Estimated by a model fitted to DFT

P-4m2 InGaAs2(100) [zincblende (110)]/Fm-3m KBr(110) junction by ML-r2SCAN+rVV10 → work of separation (WoS) 0.26 J m-2
Pmmn Ag3Sn(100)/P4/nmm TaMoN(001) junction by ML-r2SCAN+rVV10 → work of separation (WoS) 1.41 J m-2
I4/mcm W5Si3(101)/Fm-3m Pb(100) junction by ML-r2SCAN+rVV10 → work of separation (WoS) 1.95 J m-2
P-3m1 CaMg2Sb2(0001) on R-3m BaSiF6(11-20) by ML-r2SCAN+rVV10 → work of separation (WoS) 0.49 J m-2
Pnma ZrPtGe(001) on P6/mmm VB2(10-12) by ML-r2SCAN+rVV10 → work of separation (WoS) 3.64 J m-2
P6_3/mmc Sr(10-11)/P2_1/m ZrTe3(001) junction by ML-r2SCAN+rVV10 → work of separation (WoS) 1.67 J m-2
P6_3/mmc NiAs(10-10)/Fm-3m MgO(100) junction by ML-r2SCAN+rVV10 (remark: this method failed a lab check: work of separation) → work of separation (WoS) 0.47 J m-2
P6_3/mmc NiSb(10-11)/R3m Sb2TeSe2(0001) junction by ML-r2SCAN+rVV10 (remark: this method failed a lab check: work of separation) → work of separation (WoS) 0.94 J m-2
P63/mmc MoSe2(0001) on I-42d CuGaSe2(101) by ML-r2SCAN+rVV10 → work of separation (WoS) 0.24 J m-2
Cmcm ZrSi2(021)/Pnma ZrGe(010) junction by ML-r2SCAN+rVV10 → work of separation (WoS) 2.49 J m-2
R-3c Ni3C(10-14)/Fm-3m BaSe(100) junction by ML-r2SCAN+rVV10 (remark: this method failed a lab check: work of separation) → work of separation (WoS) 1.46 J m-2
V(110)/B-terminated W2B(001) stack by ML-r2SCAN+rVV10 (remark: this method has passed no lab check, and failed one on pairs that react) → interfacial cleavage energy 5.73 J m-2
P-6m2 NbN(10-10)/Pnnm CaCl2(100) junction by ML-r2SCAN+rVV10 (remark: this method failed a lab check: work of separation) → work of separation (WoS) 0.19 J m-2
P6/mmm AlB2(0001)/Fd-3m C(110) junction by ML-r2SCAN+rVV10 (remark: this method failed a lab check: work of separation) → work of separation (WoS) 4.45 J m-2
I4/mmm WSi2(001)/Pa-3 MgTe2(100) junction by ML-r2SCAN+rVV10 (remark: this method failed a lab check: work of separation) → work of separation (WoS) 0.91 J m-2
P6_3/mmc Ta3AlC2(0001)/P4/mbm V3B2(110) junction by ML-r2SCAN+rVV10 → work of separation (WoS) 5.98 J m-2